Estimates for ideal, clean interfaces

When Hf(0001) on top of LiGaO$_2$(100) (β-NaFeO2 structure) is calculated with estimated r²SCAN+rVV10 (remark: this method failed a lab check: a work of adhesion's change between two substrates), the separation work is 2.71 J/m^2. When Ce(111) on top of NaCl(001) (rock salt structure) is calculated with estimated r²SCAN+rVV10 (remark: this method failed a lab check: a work of adhesion's change between two substrates), the separation work is 0.54 J/m^2. We ran estimated r²SCAN+rVV10 on a film of MoO$_3$(100) on Tl$_2$O(0001) and found that its ideal work of separation (W$_{sep}$) is 0.3 J/m^2. When a film of Ti$_5$Al$_2$C$_3$(0001) on NdCd(100) is calculated with estimated r²SCAN+rVV10, the ideal work of separation (W$_{sep}$) is 2.86 J/m^2. When a film of CuGaSe$_2$(101) on YTaO$_4$(010) is calculated with estimated r²SCAN+rVV10, the ideal work of separation (W$_{sep}$) is 0.42 J/m^2. We ran estimated r²SCAN+rVV10 on a film of NaLuS$_2$(0001) on Ba$_2$ZrS$_4$(110) and found that its ideal work of separation (W$_{sep}$) is 0.27 J/m^2. When a film of Pt(100) on ZrTe(10-11) is calculated with estimated r²SCAN+rVV10, the ideal work of separation (W$_{sep}$) is 4.13 J/m^2. We ran estimated r²SCAN+rVV10 on a film of HfB$_2$(0001) on SrSn$_2$As$_2$(0001) and found that its ideal work of separation (W$_{sep}$) is 1.93 J/m^2. We ran estimated r²SCAN+rVV10 on a film of Ti$_3$AlC$_2$(0001) on Rb$_2$Se(111) (remark: this method failed a lab check: work of separation) and found that its ideal work of separation (W$_{sep}$) is 0.57 J/m^2. When a film of LaCuO$_3$(10-14) on SiGe(110) is calculated with estimated r²SCAN+rVV10 (remark: this method failed a lab check: work of separation), the ideal work of separation (W$_{sep}$) is 3.67 J/m^2. When a film of HfW$_2$(100) on Ru$_7$B$_3$(0001) is calculated with estimated r²SCAN+rVV10, the ideal work of separation (W$_{sep}$) is 5.57 J/m^2. When a film of Pt(111) on Hf$_3$Ge$_2$(110) is calculated with estimated r²SCAN+rVV10, the ideal work of separation (W$_{sep}$) is 5.25 J/m^2. When a film of Ni$_3$Si(110) on Sr$_2$TiO$_4$(110) is calculated with estimated r²SCAN+rVV10 (remark: this method failed a lab check: work of separation), the ideal work of separation (W$_{sep}$) is 1.45 J/m^2. When P63/m Ti3Se4(11-20) on I-42d AgInSe2(101) is calculated with estimated r²SCAN+rVV10 (remark: this method failed a lab check: work of separation), the ideal work of separation (W$_{sep}$) is 0.39 J/m^2. When a film of HfGe$_2$(010) on Fe$_4$N(111) is calculated with estimated r²SCAN+rVV10, the ideal work of separation (W$_{sep}$) is 3.89 J/m^2. We ran estimated r²SCAN+rVV10 on P42/nmc HfO2(001) on P4/nmm CaHI(001) and found that its ideal work of separation (W$_{sep}$) is 0.24 J/m^2. We ran estimated r²SCAN+rVV10 on a film of CuTe(001) on SrH$_2$(100) (remark: this method failed a lab check: work of separation) and found that its ideal work of separation (W$_{sep}$) is 0.34 J/m^2. We ran estimated r²SCAN+rVV10 on a film of Ir(111) on MgAu(110) and found that its ideal work of separation (W$_{sep}$) is 3.27 J/m^2. We ran estimated r²SCAN+rVV10 on a film of Ti$_5$Te$_4$(110) on Ag$_3$Sn(021) and found that its ideal work of separation (W$_{sep}$) is 0.77 J/m^2. We ran estimated r²SCAN+rVV10 on a film of HfRu(110) on ZrW$_2$(110) and found that its ideal work of separation (W$_{sep}$) is 4.77 J/m^2. We ran estimated r²SCAN+rVV10 on a film of SrMg(100) on RbLaO$_2$(10-14) (remark: this method failed a lab check: work of separation) and found that its ideal work of separation (W$_{sep}$) is 0.71 J/m^2. When a film of cubic TaN(100) on TiSi(210) is calculated with estimated r²SCAN+rVV10, the ideal work of separation (W$_{sep}$) is 2.15 J/m^2. When I4/mcm Fe2B(001) on I4/m Ba2CaWO6(110) is calculated with estimated r²SCAN+rVV10 (remark: this method failed a lab check: work of separation), the ideal work of separation (W$_{sep}$) is 1.4 J/m^2. We ran estimated r²SCAN+rVV10 on a film of NbP(001) on Zr$_9$S$_2$(001) and found that its ideal work of separation (W$_{sep}$) is 4.16 J/m^2. We ran estimated r²SCAN+rVV10 on a film of NbSb$_2$(10-1) on LaCu$_2$(0001) and found that its ideal work of separation (W$_{sep}$) is 2.03 J/m^2. We ran estimated r²SCAN+rVV10 on C2/c Ta2O5(100) on R-3m RbErS2(10-14) and found that its ideal work of separation (W$_{sep}$) is 0.7 J/m^2. When a film of YPt$_3$(100) on Cu$_2$GeTe$_3$(010) is calculated with estimated r²SCAN+rVV10, the ideal work of separation (W$_{sep}$) is 2.24 J/m^2. When a film of MnPt(110) on NbSe$_3$(10-1) is calculated with estimated r²SCAN+rVV10, the ideal work of separation (W$_{sep}$) is 1.26 J/m^2. We ran estimated r²SCAN+rVV10 on Pm-3m LaPd3(111) on Pnnm Pd2B(101) and found that its ideal work of separation (W$_{sep}$) is 2.96 J/m^2. We ran estimated r²SCAN+rVV10 on a film of TiSi(210) on AcH$_2$(111) and found that its ideal work of separation (W$_{sep}$) is 1.62 J/m^2. When Fm-3m SrS(100) on P42/mnm MgH2(110) is calculated with estimated r²SCAN+rVV10, the ideal work of separation (W$_{sep}$) is 0.49 J/m^2. When Im-3m Ta(100) on R-3m CaGa2As2(11-20) is calculated with estimated r²SCAN+rVV10 (remark: this method failed a lab check: work of separation), the ideal work of separation (W$_{sep}$) is 2.64 J/m^2.